Machine-learning estimates for possibly hypothetical materials (not first-principles results):

Q: What does ML-r2SCAN+rVV10 give for hexagonal MoTe₂(0001) grown on cubic Sc₂O₃(110) (remark: this method failed a lab check)?
A: The interface separation energy is 0.43 J/m^2.

Q: What does ML-r2SCAN+rVV10 give for cubic TlBr(100) grown on cubic Cr(111) (remark: this method failed a lab check)?
A: The interface separation energy is 1.17 J/m^2.

Task: estimate the ML-r2SCAN+rVV10 result for hexagonal Hf₅Si₃(101̄0) grown on cubic ZnTe(110) (remark: this method failed a lab check).
Answer: interface separation energy 2.03 J/m^2

Q: What does ML-r2SCAN+rVV10 give for cubic PtIn₂(111) grown on cubic Li₂O(111) (remark: this method failed a lab check)?
A: The interface separation energy is 0.51 J/m^2.

Task: estimate the ML-r2SCAN+rVV10 result for cubic TmAu(110) grown on cubic Rb₂Te(111) (remark: this method failed a lab check).
Answer: interface separation energy 0.48 J/m^2

Q: What does ML-r2SCAN+rVV10 give for tetragonal CuMnAs(100) grown on tetragonal YVO₄(100) (remark: this method failed a lab check)?
A: The interface separation energy is 0.87 J/m^2.

Q: What does ML-r2SCAN+rVV10 give for cubic ZrN(100) grown on YAu(100) [Pm3̄m] (remark: this method failed a lab check)?
A: The interface separation energy is 2.03 J/m^2.

Task: estimate the ML-r2SCAN+rVV10 result for Pnma Sb2S3(100) on P63/mmc MoSe2(0001) (remark: this method failed a lab check).
Answer: interface separation energy 0.26 J/m^2